Machine-learning estimates, not calculations

ML-estimated HSE gives Na on Hf's site next to Sn on Hf's site in monoclinic HfO2 in P21/c an Eb for neutral pair from neutral constituents (energy cost of separating the pair) of 0.31 eV.
surrogate HSE predicts that a pair made of Lu on the C site and B on the C site in 3C-silicon carbide has an Eb for neutral pair from neutral constituents (energy cost of separating the pair) of 1.83 eV.
ML-predicted HSE predicts that a pair made of Si on the Al site and Si on the Al site in α-alumina has an Eb for Si_Al^{+} + Si_Al^{+} ⇌ (Si_Al-Si_Al)^{2+} (energy cost of separating the pair) of -0.4 eV.
ML-HSE predicts that a pair made of Mn in an interstitial position and C in an interstitial position in diamond cubic silicon has an Eb for C_i^{0} + Mn_i^{+} ⇌ (C_i-Mn_i)^{+} (energy cost of separating the pair) of 2.13 eV.